Formula	Space group	Case	Theory	Remark	Result
Y2AlSn	Amm2	-	ML-r2SCAN meta-GGA	-	ρ 5.05 g/cm^3
CaNa2GeCl6	R3	-	ML-r2SCAN meta-GGA	-	r2SCAN gap without SOC 4.31 eV
GaAg3SrSe4	P21	at a temperature of 300 K	ML-r2SCAN meta-GGA	-	lattice thermal conductivity along [001] 0.39 W/m-K
Co8MnCa3Te4O24	P1	at a temperature of 300 K	ML-r2SCAN meta-GGA	-	isochoric volumetric heat capacity 2.72 MJ/(m³ K)
PtRhMgAl	P4mm	-	ML-r2SCAN meta-GGA	-	LSPR quality factor −ε′/ε″ (λ = 633 nm) 0.39
MnGe2Cl6	C2/c	-	ML-r2SCAN+U+rVV10	-	valence-band separation E_v1 − E_v2 within the VBM spin channel 0.025 eV
yttrium ruthenate (Y2Ru2O7)	Fd-3m	-	ML-r2SCAN meta-GGA	-	energy separation to the next conduction band of the same spin 0.13 eV
CaY2Ga2Al7	P4/mmm	-	ML-r2SCAN meta-GGA	-	universal anisotropy index (5G_V/G_R + K_V/K_R − 6) 0.175
zirconium(IV) nitride (Zr3N4)	P63/m	(10-10)-oriented surface, from the bulk band edges	ML-HSE06 hybrid DFT	-	CBM depth below vacuum 2.35 eV
ScMnSn2	Pbam	-	ML-r2SCAN meta-GGA	-	lowest energy among non-FM spin configurations, referenced to FM -23 meV per magnetic atom
Pd2NiNb12Se24	P63/mmc	-	ML-r2SCAN meta-GGA	-	RMS Fermi velocity 1.89 ×10⁵ m/s
molybdenum mononitride (MoN)	Fm-3m	-	ML-r2SCAN meta-GGA	-	vibrational Helmholtz free energy at 600 K -46 meV per atom
Pb(111) on Re(0001)	-	-	ML-r2SCAN+rVV10	-	work function difference (Pb minus Re) -1.24 eV
Au3NaO4	Pm-3n	(110)-oriented surface	ML-r2SCAN meta-GGA	-	directionally averaged tensile surface stress 1.03 N/m
Ta4AgN7	P1	-	ML-r2SCAN meta-GGA	-	bulk modulus (K) 200 GPa
Ni-Sc-Nb metallic glass (19 at.% Sc and 5 at.% Nb, balance Ni)	-	-	ML-r2SCAN meta-GGA	a learned potential made the glass	average coordination number 12.0